Surrogate-model predictions

orthorhombic Ni2Si(100) grown on cubic CaF2(111) was studied in estimated r2SCAN+rVV10 (remark: this method failed a lab check: work of separation), where its separation work equals 1.1 J/m².
Pm-3m BaNbO3(110) on P4/mmm TiAlN2(001) [rock salt (100)] was studied in estimated r2SCAN+rVV10, where its separation work equals 1.7 J/m².
orthorhombic CoGe2(110) grown on trigonal SrSb2O6(11-20) was studied in estimated r2SCAN+rVV10 (remark: this method failed a lab check: work of separation), where its separation work equals 1.7 J/m².
P-6m2 ZrTe(11-20) on I4/mmm TiAl3(001) was studied in estimated r2SCAN+rVV10, where its separation work equals 2.4 J/m².
monoclinic TiO(001) grown on orthorhombic SrSn(010) was studied in estimated r2SCAN+rVV10, where its separation work equals 1.3 J/m².
Within estimated r2SCAN+rVV10, cubic Ti3AlC(100) grown on hexagonal Co(10-10) is found to have a separation work of 4 J/m².
Within estimated r2SCAN+rVV10, cubic TmAu(110) grown on tetragonal Mo3B2(201) is found to have a separation work of 3.3 J/m².
Within estimated r2SCAN+rVV10, hexagonal Re(0001) grown on hexagonal Hf2S(0001) is found to have a separation work of 4.9 J/m².